Q: What does ML-r2SCAN meta-GGA give for Ga3Au2Mg (Immm)?
A: The interband contribution to ε2 at 1.5 eV is 34.7.

Q: What does ML-r2SCAN+rVV10 give for HgRbTlTe2 (I-4m2)?
A: The density of states effective mass of holes is 1.08 m_0.

Task: estimate the ML-r2SCAN meta-GGA result for AgCu2Zn10Nb4Mg6 (P4/mmm).
Answer: mean imaginary dielectric constant ε₂ due to interband transitions at wavelengths of 800 to 2500 nm 36.6

Task: estimate the ML-r2SCAN meta-GGA result for Rh2Ru3Ni (P-1).
Answer: minimum unscreened plasma energy over polarizations 4.05 eV

Q: What does ML-r2SCAN meta-GGA give for Sc5C3 (Pnma)?
A: The r.m.s. Fermi speed is 1.68 ×10⁵ m/s.

Q: What does ML-r2SCAN+rVV10 give for Al2TlKCl8 (R-3)?
A: The predicted lowest direct energy gap with spin–orbit effects is 5.20 eV.

Q: What does ML-r2SCAN meta-GGA give for Y7Ir2 (P-31m)?
A: The T_Debye is 215 K.

Task: estimate the ML-r2SCAN meta-GGA result for Rh12Ni4Fe3Zn2Sc3 (P1).
Answer: lowest plasmon energy 11.2 eV